ML-r²SCAN gives Ru3Hf on amorphous HfO2 with 4.5 O/nm² between them (remark: a learned potential made the glass; this method failed a lab check) an effective work function of 4.44 eV.

ML-r²SCAN gives Nb2Mn4Zn3C3 (Cccm, #66) a predicted band gap of 0.00 eV.

ML-r2SCAN+U, with HSE06's ε∞ predicts that TlAuF4 (P21/m, #11) has a static permittivity of 8.8.

ML-r²SCAN gives the (150) surface of NbB (Cmcm) a work function of 4.06 eV.

ML-r²SCAN gives a neutral vacancy on the gallium sublattice (V_Ga) in Ca3Ga2Ge4 (C2/m, #12) (Ga-rich growth conditions) a defect formation energy of 0.87 eV.

ML-r2SCAN with HSE06's shift gives amorphous Bi66Se22Pb12 oxide (remark: a learned potential made the glass; this method failed a lab check) a predicted Tauc gap of 3.39 eV.

ML-PBEsol + SOC gives MnFe2 (Cmcm, #63) a phonon-limited resistivity at 300 K of 30.6 μΩ cm.

ML-r2SCAN+U predicts that lanthanum yttriate (P21/c, #14) has a mean linear thermal expansion at 300 K of 8.2 ppm/K.

ML-r²SCAN predicts that Ag2MgGaF7 (Imm2, #44) has a hole mass of 20.7 m_e.

ML-r2SCAN with HSE06's shift predicts that amorphous Ni62Ge23Mo15 oxide (remark: a learned potential made the glass; this method failed a lab check) has a predicted Tauc gap of 3.85 eV.

ML-r2SCAN+U predicts that Na4AsSbO6 (C2, #5) has a mean electron mass of 0.91 m_e.

ML-r²SCAN gives Ca3Lu2Si3O12 (Ia-3d, #230) (remark: without LO-TO splitting) a top optical phonon of 977 cm-1.